ML-r2SCAN+U gives K4Ti5Sn5O22 (C2/m) (remark: without LO-TO splitting) a highest zone-center phonon frequency of 835 cm⁻¹. ML-DFT-HSE06 predicts that CoNi4Ir (P-1, triclinic) has a predicted band gap of 0.0 eV. ML-r2SCAN0 predicts that LiHo4Ag3F16 (P4/nbm) has an electronic permittivity of 2.4. ML-DFT-r2SCAN gives the Rh_Th + Th_Rh antisite pair in ThRh5 (P6/mmm, hexagonal) (charge: 0) an energy to exchange two nearby atoms of 3.9 eV. ML-DFT-HSE06 gives ordered Ba1.5Sr4.5HN3Cl2 (P222_1, orthorhombic) a predicted band gap of 2.4 eV. ML-DFT-r2SCAN gives Ca2GeCu6 (P-3m1, trigonal) a shear modulus of 28 GPa. ML-DFT-r2SCAN predicts that (NH4)2HfBr6 (C2/c, monoclinic) has a bulk modulus of 12 GPa. ML-DFT-r2SCAN gives PdCu3 on top of AlGaAs2(001) an interface energy of 0.7 J/m². ML-r2SCAN+rVV10 with HSE06 band edges predicts that the monoclinic Y2SiO5(10-1)/zinc-blende CrAs(110) interface has a valence offset (film less substrate) of -3.3 eV. ML-DFT-r2SCAN predicts that Ni3Ga on amorphous HfO2 with 7 O/nm² between them (remark: a learned potential made the glass) has a unrelaxed work of separation of 2.9 J/m². ML-r2SCAN and HSE06 predicts that CdMnAl4Se8 (C2) has an electronic permittivity of 5.4. ML-r2SCAN+rVV10 with HSE06 band edges gives Cd on Te's site in Mg3CdTe4 (P-43m) (remark: further charges may be stable) a transition level above valence band (0/-1) of 2.4 eV.